Wherever a method is named below, the value is a machine-learned estimate of what it would give, not a calculation or measurement. Some random noise has been added.

Entry for the Sb(0001)-on-Si-ended FeSi-type CoSi(111) interface carrying 3.0 C atoms per square nanometre (remark: not checked against measurements): estimated r2SCAN relaxed adhesion energy (work per area to split the interface, minimized over which surface keeps the impurity) = 0.9 J/m2.
The estimated r2SCAN number for the relaxed work of adhesion of a film of W(110) on C-ended ζ-Fe2N-type W2C(110) with 10.7 Mg atoms per square nanometre at the interface (remark: not checked against measurements) is 2.3 J/m2.
For a pair of adjacent defects in zinc-blende ZnSe comprising one Ru atom in an interstitial position and a single O interstitial, the neutral binding energy (referenced to the two isolated neutral defects, positive if pairing is favoured) expected from estimated HSE06 is 1.8 eV.
Property: segregation energy (best interface site versus semiconductor bulk, negative values favour pile-up); system: a single Sc interstitial at the plane of contact between ScSi and Ge(001) (remark: an idealized interface); estimated r2SCAN value: -2.9 eV.
System: an extra Nb atom between lattice sites bound to the Sb2V cluster in silicon (remark: all defects neutral); functional: estimated HSE06; stepwise interstitial binding energy: 2.3 eV.
With estimated r2SCAN+rVV10, the relaxed work of separation (impurity left on the energetically preferred surface) for In(101)/TiSi-ended Mn5Si3-type Ti5Si3(10-11) with 0.25 ML of Zr between film and substrate (remark: this method has passed no lab check, and failed one on pairs that react) is 2.27 J/m².
Estimated r2SCAN impurity-modified work of separation for the Pt(001)/orthorhombic perovskite-type NaTaO3(120) interface with H at 6.2 atoms per nm² (remark: not checked against measurements): 0.42 J/m2.
